Approximate values: calculated results with some random noise added.

We consider the complex formed by a Ge dopant on a Ga site and a Mg dopant on a Ga site in β-gallium oxide (C2/m, monoclinic), for which the approximate hybrid DFT (HSE06) donor ionization energy (1+/0) is about 3.6 eV.
Turning to the Ru (10-15) grain boundary with C at interstitial site 2, the approximate r2SCAN (Ansatz, relaxing) average segregation energy per defect amounts to -1.64 eV.
Using approximate hybrid DFT (HSE06), we find that the conduction band step from GaN to Al$_{0.25}$Ga$_{0.75}$N for the Al$_{0.25}$Ga$_{0.75}$N/GaN(0001) interface is about 0.41 eV.
[approximate r2SCAN+rVV10 with HSE06 band edges] The valence band step from the top layer to the bottom layer for 1L-WTe$_2$/1L-PtTe$_2$ (remark: this method failed a lab check: barrier for holes) is 0.77 eV.
